Task: estimate the ML-r²SCAN+rVV10 with HSE06 band edges result for the cubic K2Pt(110)/cubic BaS(100) heterointerface.
Answer: band offset VBM(film) − VBM(substrate) 1.06 eV

Q: What does ML-HSE06 give for the strontium calcium mercury phosphide Sr3Ca3Hg4P21 (Cmc21)?
A: The predicted VBM–CBM gap is 0.00 eV.

Q: What does ML-r2SCAN give for amorphous Al2O3-SiO2-SrO (34.6 mol% SrO and 28.2 mol% Al2O3, balance SiO2) (remark: a learned potential made the glass)?
A: The energy of formation (E_form) is -3.16 eV atom⁻¹.

Q: What does ML-r2SCAN give for CuSbS (Pmn21)?
A: The resistivity ρ at 300 K is 39.9 uOhm cm.

Task: estimate the ML-r2SCAN result for a (10-10) slab of barium hafnium oxide Ba6HfO8 (P31c).
Answer: ionization energy 2.99 eV

Task: estimate the ML-r²SCAN, quasi-harmonic to first order result for intermetallic Mn16Ga4Ni3Ir (Cm).
Answer: mean linear thermal expansion coefficient at 300 K from r2SCAN 14.8 ×10⁻⁶ K⁻¹

Q: What does ML-RPBE give for the Rh2Ge2N(0001) surface (R-3m)?
A: The energy of hydrogen adsorption with the revised Perdew–Burke–Ernzerhof (RPBE) functional is -0.16 eV.

Q: What does ML-r2SCAN give for the (10-2) surface of PtCo6Ga3 (P21/m)?
A: The surface energy γ is 1.71 J m⁻².

Task: estimate the ML-r²SCAN+rVV10 result for the barium strontium indium selenide BaSrIn2Se5 (I4/mcm).
Answer: B0 39.7 GPa

Q: What does ML-r2SCAN give for SrBSbTe5 (P3121)?
A: The static relative permittivity is 33.2.

Task: estimate the ML-r²SCAN+rVV10 result for amorphous Hf0.67Mg0.33OxNy (N/(N+O) = 0.1) (remark: a learned potential made the glass).
Answer: ρ 8.04 g cm⁻³

Q: What does ML-r2SCAN give for a neutral vacancy on the Ag sublattice in Ag3Ga5Zn6Se5S12 (P1) (Ag-rich)?
A: The energy of formation is 1.03 eV.